{"compound": "Mg2YTaN4", "space_group": "P2/m", "method": "ML-r2SCAN+SOC", "energy separation of the spin-split conduction bands [meV]": 0.0}
{"compound": "SrGeTeO6", "space_group": "R3m", "system": "tellurium monovacancy, under the most favorable growth conditions for the defect", "method": "ML-r2SCAN with HSE06 band edges", "remark": "further charges may be stable", "formation energy (charge 0, Fermi level at VBM) [eV]": 8.45}
{"compound": "Ba2Ir5Ga5", "space_group": "Amm2", "method": "ML-DFT (r2SCAN)", "mean interband ε″ (800–2500 nm)": 42.2}
{"compound": "C6H2O2Br4", "space_group": "P21/c", "method": "ML-r2SCAN+rVV10 shifted to the HSE06 gap", "RI at 589 nm": 1.95}
{"compound": "Mo3YB3(130) surface", "space_group": "Cmcm", "method": "ML-DFT (r2SCAN)", "azimuthally averaged tensile surface stress [N/m]": 2.72}
{"compound": "K21Ge3Sb9P22", "space_group": "R3m", "method": "ML-r2SCAN+rVV10 shifted to the HSE06 gap", "estimated optical absorption onset relative to E_g [eV]": 0.107}
{"compound": "Nb2VPt6Rh3", "space_group": "P4/mbm", "method": "ML-DFT (r2SCAN)", "rms electron group velocity at E_F [×10⁵ m/s]": 3.27}
{"compound": "LiLa10Co2Sn4Ge3", "space_group": "Fm-3m", "method": "ML-DFT (r2SCAN)", "remark": "probably metallic, and in good metals electrons carry most of the heat", "minimum phonon thermal conductivity [W/(m·K)]": 0.466}